Rough figures, taken from calculations and perturbed at random

Q: What does approximate HSE06 give for a nearest-neighbor pair of a V_N vacancy and oxygen on the nitrogen site in β-Si3N4?
A: The ε(0/-1) above the valence band maximum is 4 eV.

Q: What does approximate HSE06 give for the N-on-O substitution with a vacancy left by a missing O atom as its nearest neighbour in α-quartz SiO2 (remark: N_O–v_O(0) has rearranged away from the named sites)?
A: The E(0/-1) − E_VBM is 5.34 eV.